Approximate values from a learned model for real and hypothetical materials.

LaPd3(100) on a K2O(111) substrate; ML-r2SCAN+rVV10 with HSE06 band edges (remark: this method failed a lab check); electron barrier 1.7 eV
TiN(100) on a MnO2(100) substrate; ML-r2SCAN+rVV10 with HSE06 band edges (remark: this method failed a lab check); electron barrier 0.3 eV
Cu2SnTe3(121) on a MgSb2O6(101) substrate; ML-r2SCAN+rVV10 with HSE06 band edges (remark: this method failed a lab check); electron barrier 0.2 eV
Co2MnAl(100) on a RbCaF3(100) substrate; ML-r2SCAN+rVV10 with HSE06 band edges (remark: this method failed a lab check); electron barrier 2.4 eV
TiTe2(0001) on a monoclinic HfO2(111) substrate; ML-r2SCAN+rVV10 with HSE06 band edges (remark: this method failed a lab check); electron barrier 3.0 eV
NiGe(101) on a KCl(110) substrate; ML-r2SCAN+rVV10 with HSE06 band edges (remark: this method failed a lab check); electron barrier 2.8 eV
ZrN(100) on a TbN(100) substrate; ML-r2SCAN+rVV10 with HSE06 band edges (remark: this method failed a lab check; 4f levels left out); electron barrier -0.4 eV
Fm-3m Rh(111) on Fm-3m SrSe(100); ML-r2SCAN+rVV10 with HSE06 band edges (remark: this method failed a lab check); electron barrier 0.9 eV
Rh(111) on a BaO2(110) substrate, coincidence cell 3; ML-r2SCAN+rVV10 with HSE06 band edges (remark: this method failed a lab check); electron barrier 1.7 eV
Co2Si(101) on a PbZrO3(011) substrate; ML-r2SCAN+rVV10 with HSE06 band edges (remark: this method failed a lab check); electron barrier 1.4 eV
P63/mcm Sc5Si3(10-10) on Pm-3m KTaO3(110); ML-r2SCAN+rVV10 with HSE06 band edges (remark: this method failed a lab check); electron barrier -0.2 eV
W2B(211) on a Cu2GeSe3(010) substrate; ML-r2SCAN+rVV10 with HSE06 band edges (remark: this method failed a lab check); electron barrier -0.1 eV